# Properties predicted by machine learning for possibly hypothetical materials

- SnZnPbRh (F-43m, #216): ML-r2SCAN lightness (L*) 80.6
- BiSn2TlAt2N4 (R3, #146): ML-r2SCAN electron effective mass m_n* (density of states) 0.40 m_e
- Cd5Ag3Sb8 (P1, #1): ML-r²SCAN+rVV10 energy of cohesion 2.37 eV per atom
- ZnPdMgSr (R3m, #160): ML-r2SCAN Poisson ratio (ν) 0.311
- Bi2BeO4 (P1): ML-r²SCAN+rVV10 and r²SCAN binding energy of the hole polaron 196 meV
- Sn4Au2ZrHf (P4mm, #99): ML-r2SCAN imaginary dielectric function ε_2 (interband only) at 5 eV 8.9
- InZrAs2 (P4/mmm, #123): ML-r²SCAN+rVV10 imaginary dielectric function ε_2 (interband only) at 3 eV 16.4
- Au6RhCo2Ga9Mg9 (P63/mmc, #194): ML-r2SCAN real permittivity ε′ at 633 nm -8.9
- BaCa4Zn (P4/mmm): ML-r2SCAN cohesive energy with SOC 2.08 eV per atom
- Sn2Ni9Mn2Ge3O23 (P21, #4): ML-r²SCAN+U+rVV10 magnetization 0.059 T
- Cr2Te2O7 (P1, #1): ML-r²SCAN+U and HSE06 refractive index anisotropy (Δn) 0.221
- GaBe2RbF8 (C2/m, #12): ML-r2SCAN splitting of the top two valence bands 0.010 eV
- Bi4Ag4TeS7 (P-1, #2), for T = 300 K: ML-r²SCAN+rVV10 percentage contribution of four-phonon processes to the scattering of heat-carrying phonons 18.5
- Pd5Ni2 (I4/mmm, #139): ML-r2SCAN interband ε_2 averaged over 800–2500 nm 47.8
- a-Ba5Ge12Se83: ML-r²SCAN+rVV10 (remark: a learned potential made the glass) average bond distance 2.454 Å
- Ni3Mg4CaGe4 (Cccm, #66): ML-r2SCAN elastic constant C66 43.7 GPa